At the ML-r²SCAN+rVV10 level, R-3c Ba3W2O9(11-20) on Pm-3m CsCl(100) (remark: this method failed a lab check) shows an interfacial work of separation of 0.5 J/m^2. According to ML-r²SCAN+rVV10, I4/mmm MoSi2(001) on Fm-3m Cu(111) (remark: this method failed a lab check) has an interfacial work of separation of 3.2 J/m^2.